A fitted model's guesses for real and hypothetical materials:

ML-DFT-r2SCAN run on ordered Ga0.25Al1.75O3 in No. 148, T/K = 300 finished: four phonon percent of heat carrying phonons scattering = 2.0
ML-DFT-r2SCAN run on Mg2Ti3NiTe3O18 in No. 163, T/K = 300 finished: four phonon percent of heat carrying phonons scattering = 4.5
ML-r²SCAN+rVV10 run on SrGeSiS4 in No. 14, T/K = 300 finished: four phonon percent of heat carrying phonons scattering = 8
ML-r²SCAN+rVV10 run on KSr10Te3As3P2 in No. 146, T/K = 300 finished: four phonon percent of heat carrying phonons scattering = 9
ML-r²SCAN+rVV10 run on α-BeBr2, T/K = 300 finished: four phonon percent of heat carrying phonons scattering = 24
ML-DFT-r2SCAN run on Cd4In9As3Se8S8 in No. 43, T/K = 300 finished: four phonon percent of heat carrying phonons scattering = 17
ML-r²SCAN+U+rVV10 run on CoMn2O5 in No. 2, T/K = 300 finished: four phonon percent of heat carrying phonons scattering = 4.2
ML-DFT-r2SCAN run on CdTi(BO3)2 in No. 148, T/K = 300 finished: four phonon percent of heat carrying phonons scattering = 6
ML-DFT-r2SCAN run on KLiPrTaO5 in No. 129, T/K = 300 finished: four phonon percent of heat carrying phonons scattering = 12
ML-r²SCAN+U run on Cr6Fe3Te2SeO24 in No. 1, T/K = 300 finished: four phonon percent of heat carrying phonons scattering = 3.2
ML-DFT-r2SCAN run on Mg3MoN4 in No. 12, T/K = 300 finished: four phonon percent of heat carrying phonons scattering = 3.5
ML-DFT-r2SCAN run on Ag2Al2TeS3 in No. 5, T/K = 300 finished: four phonon percent of heat carrying phonons scattering = 27
ML-r²SCAN+U run on Pb8Mn3O11 in R-3m, at 300 K finished: four phonon percent of heat carrying phonons scattering = 11
ML-DFT-r2SCAN run on Mn2CuAg3Sn2Se8 in No. 121, T/K = 300 finished: four phonon percent of heat carrying phonons scattering = 30
ML-DFT-r2SCAN run on LaOF in No. 62, T/K = 300 finished: four phonon percent of heat carrying phonons scattering = 10
ML-DFT-r2SCAN run on BaSeO4 in No. 88, T/K = 300 finished: four phonon percent of heat carrying phonons scattering = 19
ML-r²SCAN+rVV10 run on CaHf2SnS6 in No. 12, T/K = 300 finished: four phonon percent of heat carrying phonons scattering = 13
ML-DFT-r2SCAN run on Ca2Ge in No. 62, T/K = 300 finished: four phonon percent of heat carrying phonons scattering = 10
ML-DFT-r2SCAN run on CdGaPS in No. 160, T/K = 300 finished: four phonon percent of heat carrying phonons scattering = 17
ML-DFT-r2SCAN run on CaTi4(PO4)6 in R-3, at 300 K finished: four phonon percent of heat carrying phonons scattering = 24
ML-r²SCAN+U run on MnIn2FeO6 in R3, at 300 K finished: four phonon percent of heat carrying phonons scattering = 4.5
ML-DFT-r2SCAN run on Y2Te2S in No. 63, T/K = 300 finished: four phonon percent of heat carrying phonons scattering = 12
ML-r²SCAN+rVV10 run on K2TeSe2 in Cmc21, at 300 K finished: four phonon percent of heat carrying phonons scattering = 11
ML-r²SCAN+U run on Ta6Zn3Fe7Mo3O36 in Pbcn, at 300 K finished: four phonon percent of heat carrying phonons scattering = 7
ML-DFT-r2SCAN run on NaTlZrF6 in P-31c, at 300 K finished: four phonon percent of heat carrying phonons scattering = 28
ML-DFT-r2SCAN run on LuOI in No. 62, T/K = 300 finished: four phonon percent of heat carrying phonons scattering = 15
ML-DFT-r2SCAN run on Ag2TiTeO6 in R3, at 300 K finished: four phonon percent of heat carrying phonons scattering = 17
ML-r²SCAN+U run on Sr2MoTiO6 in No. 14, T/K = 300 finished: four phonon percent of heat carrying phonons scattering = 10
ML-DFT-r2SCAN run on NaAuTe in I4/mmm, at 300 K finished: four phonon percent of heat carrying phonons scattering = 21
ML-DFT-r2SCAN run on Sr7F12Br2 in No. 174, T/K = 300 finished: four phonon percent of heat carrying phonons scattering = 10
ML-DFT-r2SCAN run on Cd3Ge3B7AsP12 in No. 122, T/K = 300 finished: four phonon percent of heat carrying phonons scattering = 4.2
ML-DFT-r2SCAN run on NaCrSnSe3 in No. 143, T/K = 300 finished: four phonon percent of heat carrying phonons scattering = 10